At the ML-HSE level, LiSrF3 (Pm-3m) shows a high-frequency dielectric constant ε∞ of 2.2.
At the ML-r²SCAN level, LaPd2Sb (No. 62) shows a free-carrier plasma frequency of 1.6 eV.
At the ML-r²SCAN level, one gold and one palladium atom with their lattice sites swapped in PdAu2F8 (No. 14) (charge: 0) shows an antisite pair formation energy (nearby sites) of 1.3 eV.
At the ML-r2SCAN+rVV10 level, LiCuAl3Sb4 (P-42m) shows an enthalpy of formation of -0.2 eV/atom.